Rough figures, taken from calculations and perturbed at random

Calculations on La(Ti) diffusing via V(Ti) in the -5 charge state in rutile TiO2 with approximate r2SCAN (remark: The guest and the vacancy have formal charges of one sign, so they may repel, and be kept together only by the definition) yield a kinetic barrier to long-range diffusion (in all three dimensions) of 1.79 eV. With approximate HSE06, we obtain for Si on Hf's site next to Y on Hf's site in hafnon (HfSiO4) a neutral-state association energy of 0.59 eV. With approximate HSE06, we obtain for the Sc_Ga-H_i complex in wurtzite GaN [P63mc] a neutral binding energy of 0.49 eV. Calculations on the La_Ca-La_Ca pair in fluorite CaF2 with approximate HSE06 (remark: the host may rearrange around La_Ca–La_Ca(-1); the host may rearrange around La_Ca–La_Ca(-2)) yield a thermodynamic -1/-2 level above the valence band of 9.61 eV. Calculations on silicon replacing a boron atom paired with silicon on the boron site in cubic BAs with approximate HSE06 yield a transition level above valence band (+1/0) of 1.27 eV. Calculations on Hf on Al's site next to interstitial H in theta-Al2O3 with approximate HSE06 yield a 0/-1 level relative to the VBM of 6.49 eV. Calculations on a single In atom replacing Hf adjacent to a single H interstitial in monoclinic HfO2 [P21/c] with approximate HSE06 yield a 0/-2 thermodynamic level (from VBM) of 3.92 eV. With approximate HSE06, we obtain for the Cl_S-F_S complex in molybdenite (MoS2) [P63/mmc] a defect-pair binding energy for Cl_S(0) + F_S(-1) → Cl_S–F_S(-1) of 0.52 eV. Calculations on the nearest-neighbour pair of the Al_Si substitutional defect and Al substituting for Si in 3C-SiC [F-43m] with approximate HSE06 yield a transition level above valence band (0/-1) of 0.03 eV. Calculations on Sn on Ge moving with a neighbouring V_Ge in charge state -4 in GeO2 (rutile) with approximate r2SCAN yield a long-range migration barrier (along [0 0 1]) of 3.46 eV. With approximate HSE06, we obtain for substitutional Sb on the Si site with substitutional C on the Si site as its nearest neighbour in silicon a transition level above valence band (+1/0) of 1.01 eV. With approximate HSE06, we obtain for Ca occupying one Ga site and a single Fe atom replacing Ga on neighbouring sites in β-Ga2O3 [C2/m] a binding energy (positive if they attract) (Ca_Ga(0) + Fe_Ga(+1) → Ca_Ga–Fe_Ga(+1)) of 0.61 eV. With approximate r2SCAN, we obtain for interstitial He diffusion in MgO [Fm-3m] (rock-salt, charge 0) a migration barrier (in all three dimensions) of 1.2 eV. Calculations on a complex of Ga substituting for Sb and the Sb vacancy in zinc-blende GaSb with approximate HSE06 (remark: Ga_Sb–v_Sb(0) may not be converged; Ga_Sb–v_Sb can rearrange into a lower defect) yield a position of the 0/-1 level above the VBM of 0.07 eV. Calculations on In-site Ga with an adjacent In vacancy, q = -3 in bixbyite In2O3 with approximate HSE06 yield an energy barrier for diffusion (excluding formation) (in all three dimensions) of 1.6 eV. With approximate HSE06, we obtain for the Mg_Si-F_i complex in low quartz (SiO2) (remark: Mg_Si–F_i(+2) can rearrange into a lower defect; the host may rearrange around Mg_Si–F_i(+2); Mg_Si–F_i(+1) can rearrange into a lower defect; the host may rearrange around Mg_Si–F_i(+1); Mg_Si–F_i can rearrange into a lower defect) a thermodynamic charge transition level (+2/+1) from the valence band of 0.36 eV. With approximate HSE06, we obtain for yttrium in place of one zirconium atom beside a carbon atom occupying an oxygen site in HfZrO4 [Pc] (an ordered alloy) a neutral-state association energy of 2.98 eV. Calculations on Hf on the Al site next to Si replacing an Al atom in wurtzite AlN with approximate HSE06 yield a ε(+1/0) above the valence band maximum of 4.56 eV. With approximate r2SCAN, we obtain for substitutional Mg on the Ga sublattice diffusing with a Ga vacancy with charge -4 in GaP (zinc-blende) (remark: The guest and the vacancy have formal charges of one sign, so they may repel, and be kept together only by the definition; In r2SCAN a form with the empty site further from the guest, or the host further rearranged, lies up to 0.3 eV below the lowest compact form; The r2SCAN search in 216 sites also met a path whose top is at only about 1.8 eV) a migration enthalpy (in all three dimensions) of 1.73 eV. Calculations on a vacancy on the In site in InGaZnO4 [P2/m] (an ordered alloy) with approximate HSE06 (remark: the host may rearrange around v_In(0)) yield a 0/-2 level, VBM-referenced of 1.17 eV. With approximate r2SCAN, we obtain for migration of interstitial manganese in Ge [Fd-3m] (diamond-cubic, charge +1, unpaired electrons: 4) (remark: At the lowest form or the saddle a carrier is only weakly bound, and spreads over much of the supercell) a migration barrier (in all three dimensions) of 0.52 eV. With approximate HSE06, we obtain for a vacant O site next to a vacancy on the Ti site in antiferrodistortive SrTiO3 (remark: sensitive to the host's soft mode; the perfect host can distort, which the reference lacks; the host may rearrange around v_O–v_Ti(+1)) a ε(+1/-2) − E_V of 1.41 eV. Calculations on Mg on Zr moving with a neighbouring V_Zr, q = -6 in ZrO2 (monoclinic) with approximate r2SCAN (remark: The guest and the vacancy have formal charges of one sign, so they may repel, and be kept together only by the definition) yield a migration barrier (along [0 0 1]) of 1.59 eV. With approximate HSE06, we obtain for the V_Al-H_i complex in zinc-blende AlAs [F-43m] (remark: v_Al–H_i can rearrange into a lower defect) a transition level below conduction band (+1/0) of 2.04 eV. Calculations on a complex of an antimony atom occupying a tin site and a missing tin atom in tetragonal rutile SnO2 with approximate HSE06 (remark: Sb_Sn–v_Sn can rearrange into a lower defect; v_Sn can rearrange into a lower defect) yield a binding energy (attraction positive) for Sb_Sn(+1) + v_Sn(-3) → Sb_Sn–v_Sn(-2) of 1.72 eV. With approximate HSE06, we obtain for the Y-on-La substitution and the V_La defect on neighbouring sites in hexagonal La2O3 (remark: the host may rearrange around Y_La–v_La(0); the host may rearrange around v_La(0)) a defect-pair binding energy for Y_La(0) + v_La(0) → Y_La–v_La(0) of 0.14 eV. Calculations on the F_O-N_O pair in ZrSiO4 [I41/amd] with approximate HSE06 yield a charge transition level (+1/0) below the conduction band minimum of 4.23 eV. Calculations on interstitial Ru atoms carrying total charge +4 in Y3Al5O12 (garnet, unpaired electrons: 2) with approximate r2SCAN (remark: In r2SCAN a form with the displaced host atom further from the guest, or the host further rearranged, lies up to 0.2 eV below the lowest compact form) yield a hopping barrier for long-range diffusion (in all three dimensions) of 1.46 eV. With approximate HSE06, we obtain for the interstitial Ar atom in charge state 0 in YF3 (orthorhombic) (remark: In r2SCAN another form that isn't compact lies up to 0.2 eV below the one that the barrier counts from) a migration barrier (along [0 1 0]) of 0.14 eV. With approximate HSE06, we obtain for a missing nitrogen atom in Si2N2O [Cmc21] (remark: v_N(+3) can rearrange into a lower defect; v_N can rearrange into a lower defect) a transition level below conduction band (+3/+1) of 5.9 eV. With approximate HSE06, we obtain for calcium at a lanthanum site paired with a magnesium atom occupying an aluminum site in rhombohedral LaAlO3 a 0/-2 transition level relative to the CBM (downward) of 5.16 eV. Calculations on Cl on Se's site next to Re on W's site in 2H-WSe2 [P63/mmc] with approximate HSE06 (remark: at or just beyond a band edge in HSE06) yield a ε(0/-1) above the valence band maximum of 1.98 eV.